Properties predicted by machine learning for real and hypothetical materials (not calculations)

ML-r2SCAN with HSE06's shift run on non-crystalline Nb₂O₅–HfO₂–La₂O₃ (33.6 mol% Nb₂O₅, 43.8 mol% HfO₂, 22.7 mol% La₂O₃) (remark: a learned potential made the glass; this method failed a lab check) finished: predicted Tauc gap = 4.51 eV
ML-r2SCAN with HSE06's shift run on amorphous Nb98Pd2 oxide (remark: a learned potential made the glass; this method failed a lab check) finished: predicted Tauc gap = 4.08 eV
ML-r2SCAN with HSE06's shift run on amorphous Hf61Nb39 oxynitride with 11% N (remark: a learned potential made the glass; this method failed a lab check) finished: predicted Tauc gap = 3.73 eV
ML-r2SCAN with HSE06's shift run on non-crystalline SiO₂–BaO–B₂O₃ (67.4 mol% SiO₂, 27.4 mol% BaO, 5.3 mol% B₂O₃) (remark: a learned potential made the glass; this method failed a lab check) finished: predicted Tauc gap = 6.34 eV
ML-r2SCAN with HSE06's shift run on non-crystalline BaO–SiO₂–HfO₂ (49 mol% BaO, 37 mol% SiO₂, 14 mol% HfO₂) (remark: a learned potential made the glass; this method failed a lab check) finished: predicted Tauc gap = 5.69 eV
ML-r2SCAN with HSE06's shift run on non-crystalline Al₂O₃–Sc₂O₃–SrO (84.8 mol% Al₂O₃, 5.7 mol% Sc₂O₃, 9.5 mol% SrO) (remark: a learned potential made the glass; this method failed a lab check) finished: predicted Tauc gap = 5.79 eV
ML-r2SCAN with HSE06's shift run on non-crystalline Ge₁₁Sb₂₈S₆₁ (at.%) (remark: a learned potential made the glass; this method failed a lab check) finished: predicted Tauc gap = 1.99 eV
ML-r2SCAN with HSE06's shift run on amorphous Si66As16Sc10Ti8 oxide (remark: a learned potential made the glass; this method failed a lab check) finished: predicted Tauc gap = 4.96 eV
ML-r2SCAN with HSE06's shift run on amorphous Ga5Se69Te26 (remark: a learned potential made the glass; this method failed a lab check) finished: predicted Tauc gap = 0.92 eV
ML-r2SCAN with HSE06's shift run on non-crystalline GeO₂–Nb₂O₅–TiO₂–HfO₂ (49.1 mol% GeO₂, 14.3 mol% Nb₂O₅, 18.3 mol% TiO₂, 18.3 mol% HfO₂) (remark: a learned potential made the glass; this method failed a lab check) finished: predicted Tauc gap = 4.49 eV
ML-r2SCAN with HSE06's shift run on amorphous Hf70Al12Zr10Si8 oxide (remark: a learned potential made the glass; this method failed a lab check) finished: predicted Tauc gap = 5.50 eV
ML-r2SCAN with HSE06's shift run on amorphous Si68Mg21B11 oxynitride with 21% N (remark: a learned potential made the glass; this method failed a lab check) finished: predicted Tauc gap = 5.75 eV
ML-r2SCAN with HSE06's shift run on non-crystalline Si₀.₇Al₀.₁₃Zr₀.₁₂Ca₀.₀₅O₁.₁₉N₀.₄₆ (remark: a learned potential made the glass; this method failed a lab check) finished: predicted Tauc gap = 4.31 eV
ML-r2SCAN with HSE06's shift run on amorphous Si62Mg38 oxynitride with 43% N (remark: a learned potential made the glass; this method failed a lab check) finished: predicted Tauc gap = 5.03 eV
ML-r2SCAN with HSE06's shift run on non-crystalline La₂O₃–Nb₂O₅–Al₂O₃ (54 mol% La₂O₃, 24 mol% Nb₂O₅, 22 mol% Al₂O₃) (remark: a learned potential made the glass; this method failed a lab check) finished: predicted Tauc gap = 4.78 eV
ML-r2SCAN with HSE06's shift run on non-crystalline HfO₂–La₂O₃–PbO (56.2 mol% HfO₂, 25 mol% La₂O₃, 18.7 mol% PbO) (remark: a learned potential made the glass; this method failed a lab check) finished: predicted Tauc gap = 3.85 eV